{"formula": "tetragonal SrSnTe2 (strontium tin telluride)", "sg": "P4/mmm", "xc": "ML-r2SCAN+rVV10", "electron band mass [m_e]": 0.133}
{"formula": "distrontium germanide (001)/aluminum arsenide (100) stack", "xc": "ML-r2SCAN+rVV10 with HSE06 band edges", "VBO (Sr2Ge − AlAs) [eV]": 0.97}
{"formula": "rhombohedral Ca4MgTe5 (calcium magnesium telluride)", "sg": "R-3m", "case": "(10-17) surface, from the bulk band edges", "xc": "ML-r2SCAN+rVV10", "valence band maximum below the vacuum level [eV]": 4.80}
{"formula": "trigonal P3Au4NO16", "sg": "P-3", "case": "absolute temperature 300 K", "xc": "ML-r²SCAN", "κ_L (isotopically pure) [W m⁻¹ K⁻¹]": 3.6}
{"formula": "CoAlSiO5", "sg": "P1", "xc": "ML-r²SCAN", "predicted VBM–CBM gap [eV]": 0.97}
{"formula": "orthorhombic Cu2MgO2 (copper magnesium oxide)", "sg": "Cmcm", "xc": "ML-r2SCAN+rVV10", "predicted VBM–CBM gap [eV]": 0.94}
{"formula": "monoclinic K2Na4Ca3Cd6S4O8", "sg": "Pc", "xc": "ML-HSE06", "predicted VBM–CBM gap [eV]": 2.34}
{"formula": "ML MoSi2N4 supported on nickel (111)", "xc": "ML-r2SCAN+rVV10 with HSE06 band edges", "remark": "this method failed a lab check", "φ_Bn [eV]": 0.23}
{"formula": "Si9O14", "sg": "C2/m", "xc": "ML-HSE06", "predicted VBM–CBM gap [eV]": 5.00}
{"formula": "double-layer SnBi2Se4", "xc": "ML-r2SCAN+rVV10", "remark": "this method failed a lab check", "interfacial work of separation [J m⁻²]": 0.297}
{"formula": "scandium antimonide/AlGaAs2 (001)", "xc": "ML-r2SCAN with HSE06 band edges", "remark": "this method failed a lab check", "φ_Bn [eV]": 0.86}
{"formula": "monoclinic Sr6Se5S", "sg": "C2/m", "xc": "ML-r2SCAN+rVV10", "predicted VBM–CBM gap [eV]": 2.60}
{"formula": "monoclinic rubidium tetrachloroaurate(III)", "sg": "P2_1/c", "xc": "ML-r2SCAN and r2SCAN+rVV10", "optical permittivity ε_opt": 3.35}
{"formula": "trigonal HfTi2C3 (hafnium titanium carbide)", "sg": "P-3m1", "case": "neutral carbon vacancy defect, C-rich growth conditions", "xc": "ML-r²SCAN", "defect formation energy [eV]": 0.71}
{"formula": "TaIr3 on 4H-SiC(000-1)", "xc": "ML-r2SCAN with HSE06 band edges", "remark": "this method failed a lab check", "φ_Bn [eV]": 1.08}
{"formula": "amorphous Hf22Al6.5Si5.9O65.6", "xc": "ML-r²SCAN", "remark": "a learned potential made the glass", "static relative permittivity": 13.9}
{"formula": "tetragonal CdFeI4 (cadmium iron iodide)", "sg": "I-4", "case": "(103) surface", "xc": "an ML model of the study of adsorption in HSE06+D4 (starting from r2SCAN's structures)", "ΔE_ads(CO) at the HSE06-D4 level [eV]": -0.44}
{"formula": "monoclinic sodium trifluoroberyllate", "sg": "C2/c", "xc": "ML-r²SCAN", "optical permittivity ε_opt": 1.86}
{"formula": "lithium (110) bonded to Zr-terminated zirconium diboride (0001) (aluminium diboride type)", "xc": "ML-r2SCAN+rVV10", "remark": "this method failed a lab check", "ideal work of separation (W_sep) [J m⁻²]": 2.01}
{"formula": "tetragonal FePd5As (iron palladium arsenide)", "sg": "P4/mmm", "xc": "ML-r²SCAN", "mean linear CTE at room temperature [ppm/°C]": 12.1}
{"formula": "orthorhombic MnPtO4 (manganese platinum oxide)", "sg": "P2_12_12", "xc": "ML-HSE06", "formation energy from the elements [eV/atom]": -1.10}
{"formula": "lead metastannate/Y0.5Bi0.5Sc0.75Lu0.25O3 heterojunction, pseudomorphic on Ba0.5Ca0.5ZrO3(001)", "xc": "an ML model of a dielectric-dependent hybrid with spin–orbit coupling", "remark": "this method failed a lab check", "CBO (Y0.5Bi0.5Sc0.75Lu0.25O3 − PbSnO3) [eV]": 1.46}
{"formula": "BaSnxGe1−xO3 (x = 0.5)/calcium titanate heterojunction, pseudomorphic on GdScO3(001)", "xc": "an ML model of a dielectric-dependent hybrid with spin–orbit coupling", "remark": "this method failed a lab check", "VBO (BaSn0.5Ge0.5O3 − CaTiO3) [eV]": -0.33}
{"formula": "Lu6ZnAu2", "sg": "Fmmm", "case": "(111) surface", "xc": "ML-PBEsol", "surface energy [J m⁻²]": 1.26}